Estimates, from a fitted model

# ML-estimated formation enthalpy [eV per atom]; ML-estimated Young's modulus [GPa]; ML-estimated Debye temperature [K]; ML-estimated thermal conductivity λ [W/(cm K)]; ML-estimated atomic volume [Å³]
Sc8W is -0.07, 84, 313, 0.064, 23
NbO3 is -2.6, 151, 440, 0.0403, 13.2
Na3GaH6 is -0.18, 31.7, 376, 0.0227, 12.7
Ru3C (Pnma) is 0.07, 314, 448, 0.191, 11.6
FeCu2SnTe4 is -0.18, 53, 203, 0.0261, 28
Ba4CuF10 is -3.7, 66, 279, 0.0167, 16.7
TlCF5 is -2.0, 12.9, 144, 0.0072, 15.6
Mg3Pb (Pm-3m) is -0.14, 44.1, 227, 0.265, 24
CsSe (C2/m) is -1.1, 17.0, 121, 0.0068, 44
Ni3As2 is -0.31, 131, 324, 0.151, 13.2
TbBrO is -3.3, 70, 239, 0.0314, 20
BaFeBO3F2 is -2.9, 94, 384, 0.0386, 12.6
SeWS4 is -0.36, 31.4, 179, 0.0350, 23
Fe4S is -0.14, 119, 314, 0.0379, 12.5
NaTi2 is 0.11, 53, 316, 0.176, 22
TmO2 is -3.4, 204, 418, 0.052, 12.1
Rb2MnPtF8 is -2.5, 45.6, 243, 0.0120, 15.9
LaY7O12 is -3.9, 171, 471, 0.054, 15.3
FeSn2Pd is -0.27, 116, 248, 0.102, 18.1
Gd2HfO4F2 is -4.0, 178, 387, 0.0250, 13.1
Ag1.98Cu0.02S is -0.11, 31.5, 155, 0.00335, 19.0
P2S3 is -0.25, 27.0, 226, 0.0291, 23
Cd9Er2C4Cl8 is -0.73, 45.3, 198, 0.0134, 22
Ba2CrCoO6 is -2.4, 118, 350, 0.0199, 13.4
TlIn2Sb2As is -0.12, 53, 192, 0.0172, 32
ErTc2 (P63/mmc) is -0.22, 118, 246, 0.147, 18.0
Sr2C is -0.01, 37.8, 215, 0.0331, 30
ZnIr is -0.23, 225, 330, 0.89, 13.8
Co12Ge7 is -0.20, 203, 401, 0.088, 12.0
Yb3Au is -0.51, 35.2, 131, 0.0416, 31
Li3LaB4O9 is -2.8, 104, 526, 0.0236, 10.1
GdO9V3 is -2.7, 76, 355, 0.0257, 13.9